The numbers that follow are not calculations or measurements: all are machine-learned estimates of what the specified method would give. Some random noise has been added.

Turning to the VIr3/Ge(100) interface with interstitial W (remark: an idealized interface), the ML-predicted r²SCAN best-site segregation energy (interface minus semiconductor interior) amounts to -3.2 eV.
[ML-predicted r²SCAN] The interface segregation energy (referenced to the dopant inside the semiconductor, negative if the best interface site attracts it) for substitutional Sb on the Si site where PtGe2 (CaCl2 type) meets Si(100) (remark: an idealized interface) is -1.0 eV.
The short answer is that the ML-predicted HSE06 pair binding energy (positive means attraction) for neutral defects for a lanthanum-for-silicon substitution complexed with the tungsten interstitial in zinc-blende Si0.5Ge0.5 (ordered alloy) is 2.1 eV.
Based on ML-predicted HSE06, the capture energy (drop in energy on adding one neutral interstitial to the neutral cluster) for the Hf interstitial attached to a dopant-vacancy complex of composition Sb2V in diamond cubic silicon (#227) is estimated at 2.5 eV.
The relaxed work of adhesion that ML-predicted r²SCAN assigns to LiNbO3(11-20) (lithium niobate type) coated with Rh(111), with 5.7 S atoms per square nanometre at the boundary (remark: not checked against measurements) is about 0.03 J m⁻².
